ML estimates for real and hypothetical materials

V₄ScZr in R3m
functional: ML-r2SCAN
density: 5.6 g/cm³

Y₂PbO₄ in Pnma
functional: ML-r2SCAN+rVV10
density: 7.1 g/cm³

ordered MnSn₀.₅Ge₀.₅ in Pmmn
functional: ML-r2SCAN
density: 6.9 g/cm³

ZrTi4Se10 in P4/nmm
functional: ML-r2SCAN+D4
density: 5.2 g/cm³

Ga₂₃Fe₃₀ in R3̄
functional: ML-r2SCAN
density: 7.9 g/cm³

AlMgRbSb₂ in C2/m
functional: ML-r2SCAN+rVV10
density: 3.9 g/cm³

W₂MoFe₂Mg₃O₁₅ in R3
functional: ML-r2SCAN+U
density: 5.5 g/cm³

luberoite (Pt₅Se₄)
functional: ML-r2SCAN+D4
density: 13 g/cm³

MgRh₂Y in Fm3̄m
functional: ML-r2SCAN
density: 7.7 g/cm³

PbInCl3 in Pnma
functional: ML-r2SCAN+rVV10
density: 4.9 g/cm³

Be₄ZnO₅ in I4̄
functional: ML-r2SCAN
density: 4.0 g/cm³

PdTl₂As₂Se₅ in P1̄
functional: ML-r2SCAN+rVV10
density: 6.5 g/cm³

CoZnHf₂Ge₂O₁₄ in C222
functional: ML-r2SCAN+U+rVV10
density: 6.1 g/cm³

Ag₆GeSi₂ in P6̄2m
functional: ML-r2SCAN
density: 8.4 g/cm³

TlCs₂IBr₂ in P1̄
functional: ML-r2SCAN+rVV10
density: 4.6 g/cm³

Bi₂LiSbO₆ in P2₁/c
functional: ML-r2SCAN
density: 8.3 g/cm³